Learned estimates of DFT results for materials that may not exist:

ML-r2SCAN predicts that AgO₁₂Sr₄Ta₃ (space group Im3̄m) has a CBM effective mass of 0.8 m_0.
ML-r2SCAN gives KCrSeTe (space group R3m) a CBM effective mass of 0.6 m_0.
ML-r2SCAN predicts that Ga₂O₆Sr₃ (space group I4/mmm) has a CBM effective mass of 0.4 m_0.
ML-r²SCAN+rVV10 predicts that SbSe₃Y₃ (space group I4₁32) has a CBM effective mass of 0.4 m_0.
ML-r²SCAN+rVV10 predicts that CsSrNbS4 (space group P-31m) has a CBM effective mass of 1.6 m_0.
ML-r²SCAN+rVV10 predicts that C₈H₆Br₃NO (space group Pca2₁) has a CBM effective mass of 5 m_0.
ML-r²SCAN+rVV10 predicts that AlCl₆Cs₂Li (space group Fm3̄m) has a CBM effective mass of 0.5 m_0.
ML-r²SCAN+U gives Ni₂O₂₄P₆Ti₃W (space group P1) a CBM effective mass of 30 m_0.
ML-r²SCAN+rVV10 predicts that C₁₀H₆Cl₃NSi₂S (space group P1̄) has a CBM effective mass of 5 m_0.
ML-r²SCAN+rVV10 gives K₆O₂Se (space group P31m) a CBM effective mass of 0.4 m_0.
ML-r²SCAN+U gives sodium vanadyl phosphate (NaVO(PO₄)) (space group P2₁/c) a CBM effective mass of 3 m_0.
ML-r²SCAN+rVV10 predicts that selenium monochloride (Se₂Cl₂) (space group P2₁/c) has a CBM effective mass of 1.7 m_0.
ML-r2SCAN predicts that Ca3Mg3Ti3Ge2O16 (space group P-3m1) has a CBM effective mass of 1.8 m_0.
ML-r²SCAN+rVV10 gives Br₈C₁₀CdCl₄Ni₂ (space group P1̄) a CBM effective mass of 5 m_0.
ML-r²SCAN+rVV10 gives BaGa₂Se₆Sn (space group C2/c) a CBM effective mass of 0.26 m_0.
ML-r2SCAN predicts that SbSe₄Y (space group Cm) has a CBM effective mass of 0.4 m_0.